{"formula": "monoclinic SrCa4SnB4S12", "sg": "Pm, #6", "xc": "ML-DD-r2SCANH with spin-orbit coupling", "excess of the least direct gap over the band gap by DD-r2SCANH [eV]": 0.074}
{"formula": "rhombohedral BeAlSbTe", "sg": "R3m, #160", "xc": "ML-DD-r2SCANH with spin-orbit coupling", "excess of the least direct gap over the band gap by DD-r2SCANH [eV]": 0.512}